Estimated by a model fitted to DFT

zinc-blende CdTe (space group F-43m), fluorine–germanium complex (F_Te–Ge_Cd)
functional: ML-estimated DFT-HSE06
remark: shallow levels aren't counted
transition level above valence band (+1/-1): 1.45 eV

monoclinic HfO2, silver–magnesium complex (Ag_Hf–Mg_Hf)
functional: ML-predicted DFT-HSE06
remark: shallow levels aren't counted
transition level above valence band (-4/-5): 2.71 eV

2H-MoS2 (space group P63/mmc), P on S's site next to interstitial Ni
functional: surrogate DFT-HSE06
remark: shallow levels aren't counted
transition level above valence band (0/-1): 1.19 eV

α-Al2O3 (space group R-3c), indium–molybdenum complex (In_Al–Mo_Al)
functional: ML-DFT-HSE06
remark: shallow levels aren't counted
transition level above valence band (0/-1): 6.17 eV